Values estimated by a neural network for known or invented materials (not first-principles results).

We ran ML-r²SCAN on ZrNbCu2 (Pnma) and found that its ΔHf is -0.06 eV atom⁻¹.

When largely disordered Al3Lu deposited on amorphous HfSiO4, with 2 O/nm² at the interface is calculated with ML-r²SCAN (remark: a learned potential made the glass), the rigid work of separation is 2.14 J/m^2.